A fitted model's guesses for real and hypothetical materials (not calculations)

ML-r2SCAN gives Sc2In6C3 [#187] a solar absorptance αs (opaque) of 31.7 %.